Room-temperature ML-estimated forbidden gap of RbZnBiSe3: 1.76 eV
"Sr2Y2Cu5O10","ML-estimated band gap","1.29 eV"
Using Li0.96K0.04I? Its ML-estimated band gap is 5.60 electron volts.
Meanwhile, the ML-estimated band-gap energy of Ho0.04Ce3.96Si3S12 (R3c) is 2.82 eV.